Neural-network predictions for known or invented materials (not first-principles results).

With ML-HSE06, on the structure from r2SCAN, we obtain for ErNaTi$_{2}$O$_{6}$ (No. 31) a HSE06 electronic dielectric constant of 5.04.

Calculations on Tl$_{5}$Zn$_{2}$In$_{3}$Se$_{9}$S (No. 2) with ML-DFT-HSE06 yield a high-frequency dielectric constant of 7.94.

With ML-DFT-HSE06, we obtain for KAs$_{4}$O$_{6}$F (No. 191) a high-frequency dielectric constant of 3.05.

Calculations on WSeO$_{4}$ (No. 26) with ML-DFT-r2SCAN yield a r2SCAN electronic dielectric constant of 5.06.

With ML-DFT-HSE06, we obtain for gadolinium oxyorthosilicate (No. 62) a high-frequency dielectric constant of 3.52.

With ML-DFT-HSE06, we obtain for K$_{2}$Li$_{10}$NpBi$_{3}$O$_{16}$ (No. 225) a high-frequency dielectric constant of 3.69.

With ML-DFT-HSE06, we obtain for Cu$_{4}$(ZnO$_{4}$)Te (No. 198) a high-frequency dielectric constant of 6.71.

Calculations on Sc16In15AlO48 (R3) with ML-DFT-r2SCAN yield a r2SCAN electronic dielectric constant of 4.27.

Calculations on ordered In$_{0.75}$Al$_{0.25}$Sb (No. 215) with ML-HSE06, on the structure from r2SCAN+rVV10 yield a HSE06 electronic dielectric constant of 12.4.

With ML-r2SCAN and r2SCAN+rVV10, we obtain for KPb$_{2}$(CO$_{3}$)$_{2}$Cl (No. 194) a high-frequency dielectric constant of 3.62.

With ML-DFT-r2SCAN, we obtain for C$_{9}$H$_{6}$FNO$_{2}$ (No. 14) a r2SCAN electronic dielectric constant of 3.01.

With ML-DFT-r2SCAN, we obtain for Li$_{2}$ZnSnSe$_{2}$S$_{2}$ (No. 3) a high-frequency dielectric constant of 5.16.

Calculations on AgRhF$_{4}$ (No. 14) with ML-DFT-r2SCAN yield a high-frequency dielectric constant of 4.34.

With ML-r2SCAN and r2SCAN+rVV10, we obtain for Nb(NH3)3F5 (P21/c) a high-frequency dielectric constant of 2.38.

Calculations on KBiO2 (C2/c) with ML-DFT-r2SCAN yield a high-frequency dielectric constant of 3.95.

Calculations on actinium fluoride (No. 165) with ML-DFT-HSE06 yield a high-frequency dielectric constant of 2.54.

Calculations on ZnGa$_{2}$SiAs$_{4}$ (No. 121) with ML-HSEsol yield a high-frequency dielectric constant of 10.5.

Calculations on AlCrWS$_{6}$ (No. 102) with ML-DFT-HSE06 yield a high-frequency dielectric constant of 10.2.

With ML-DFT-HSE06, we obtain for LuAlO$_{2}$S (No. 99) a high-frequency dielectric constant of 4.23.

With ML-DFT-r2SCAN, we obtain for ThHf$_{7}$O$_{16}$ (No. 225) a r2SCAN electronic dielectric constant of 4.79.

With ML-DFT-HSE06, we obtain for Ba3Sc2MoO9 (C2/c) a high-frequency dielectric constant of 4.52.

With ML-DFT-r2SCAN, we obtain for K2PdAs2Se6 (P-3) a r2SCAN electronic dielectric constant of 9.5.

Calculations on potassium thioantimonite (No. 198) with ML-DFT-HSE06 yield a high-frequency dielectric constant of 3.67.

With ML-DFT-HSE06, we obtain for trigonal RbK2GdV2O8 (P-3m1, No. 164) a high-frequency dielectric constant of 3.02.

Calculations on Rb$_{2}$PdGe$_{2}$S$_{6}$ (No. 71) with ML-DFT-HSE06 yield a high-frequency dielectric constant of 4.09.

Calculations on Nd$_{2}$Mn$_{3}$Sb$_{4}$S$_{12}$ (No. 2) with ML-DFT-r2SCAN yield a r2SCAN electronic dielectric constant of 9.4.

With ML-DFT-HSE06, we obtain for titanium nitride fluoride (No. 59) a high-frequency dielectric constant of 6.44.

Calculations on BaAu$_{2}$PSe$_{3}$S (No. 1) with ML-r2SCAN and r2SCAN+rVV10 yield a high-frequency dielectric constant of 7.27.

Calculations on Ga$_{2}$GeO$_{5}$ (No. 63) with ML-DFT-r2SCAN yield a high-frequency dielectric constant of 3.73.

Calculations on Rb$_{5}$Ga$_{3}$Se$_{7}$ (No. 1) with ML-DFT-r2SCAN yield a r2SCAN electronic dielectric constant of 4.00.

Calculations on Cs$_{4}$LaF$_{9}$ (No. 26) with ML-DFT-HSE06 yield a high-frequency dielectric constant of 2.35.

With ML-DFT-r2SCAN, we obtain for rhombohedral AgBa2N (#160) a high-frequency dielectric constant of 12.0.